Estimates for ideal, clean interfaces

- Ru(0001) on Sb2O3(100) (valentinite structure): ML-r²SCAN+rVV10 (remark: this method failed a lab check: a work of adhesion's change between two substrates) interfacial work of separation 0.84 J/m2
- P6222 NbGe2(10-10) on P4/mbm Mo3B2(201): ML-r²SCAN+rVV10 interfacial work of separation 3.5 J/m2
- Pm-3m LaSn3(100) on P-3m1 TiSe2(0001): ML-r²SCAN+rVV10 interfacial work of separation 1.21 J/m2
- orthorhombic calcium stannate (010) on top of palladium diselenide (001): ML-r²SCAN+rVV10 interfacial work of separation 0.71 J/m2
- nickel(001) coating on barium fluoride (110): ML-r²SCAN+rVV10 (remark: this method failed a lab check: a work of adhesion's change between two substrates) interfacial work of separation 0.59 J/m2
- Pm-3m RuAl(100) on I41/amd TbPO4(110): ML-r²SCAN+rVV10 (remark: this method failed a lab check: work of separation) interfacial work of separation 1.39 J/m2
- Ti3AlN(110) on top of HfSiS(001): ML-r²SCAN+rVV10 interfacial work of separation 2.28 J/m2
- P63/mmc CrSb(10-10) on I41md NbAs(001): ML-r²SCAN+rVV10 interfacial work of separation 2.88 J/m2
- cubic tantalum nitride (100) on top of titanium aluminum carbide 312 (0001): ML-r²SCAN+rVV10 interfacial work of separation 3.99 J/m2
- P6/mmm YB2(10-11) on I41/a CaWO4(101): ML-r²SCAN+rVV10 (remark: this method failed a lab check: work of separation) interfacial work of separation 1.3 J/m2
- P42/mnm MnF2(110) on Pna21 MgGeN2(100): ML-r²SCAN+rVV10 interfacial work of separation 1.42 J/m2
- P-3m1 CaMg2Sb2(0001) on Fm-3m GeTe(111): ML-r²SCAN+rVV10 interfacial work of separation 0.51 J/m2
- P-6m2 MoP(10-11) on P6/mmm HfB2(0001): ML-r²SCAN+rVV10 interfacial work of separation 5.03 J/m2
- barium trisulfide (100) on top of yttrium oxyorthogermanate (10-1): ML-r²SCAN+rVV10 interfacial work of separation 0.64 J/m2
- tungsten disilicide (101) on top of AuZn(110): ML-r²SCAN+rVV10 interfacial work of separation 2.49 J/m2
- ruthenium dioxide (100) on top of TaRuSb(110): ML-r²SCAN+rVV10 (remark: this method failed a lab check: work of separation) interfacial work of separation 3.41 J/m2
- aluminum nitride (11-20) on top of hafnium trisulfide (001): ML-r²SCAN+rVV10 interfacial work of separation 0.39 J/m2
- Fm-3m Pd(110) on P-3m1 CaCd2Sb2(0001): ML-r²SCAN+rVV10 (remark: this method failed a lab check: work of separation) interfacial work of separation 2.68 J/m2
- MnGa(001) on top of sodium chloride (110): ML-r²SCAN+rVV10 (remark: this method failed a lab check: work of separation) interfacial work of separation 0.48 J/m2
- Fm-3m CaF2(110) on P42/mnm MgH2(110): ML-r²SCAN+rVV10 interfacial work of separation 0.72 J/m2
- Fm-3m YH2(110) on I4122 CdAs2(100): ML-r²SCAN+rVV10 (remark: this method failed a lab check: work of separation) interfacial work of separation 1.69 J/m2
- Pnma ThSe2(100) on P42/mnm TiO2(100): ML-r²SCAN+rVV10 interfacial work of separation 0.42 J/m2
- dicobalt boride (101) on top of Ba2NF(01-12): ML-r²SCAN+rVV10 (remark: this method failed a lab check: work of separation) interfacial work of separation 0.8 J/m2
- lanthanum(001) coating on magnesium oxide (110): ML-r²SCAN+rVV10 (remark: this method failed a lab check: a work of adhesion's change between two substrates) interfacial work of separation 1.86 J/m2